Neural-network predictions for possibly hypothetical materials (not first-principles results):

- a-As0.25Sb0.22Te0.33Se0.2: ML-r2SCAN+rVV10 (remark: a learned potential made the glass) ΔEf 0.01 eV atom⁻¹
- In3GaH15AuN6F14 (space group P-1): ML-r2SCAN+rVV10 estimated E_gap 3.62 eV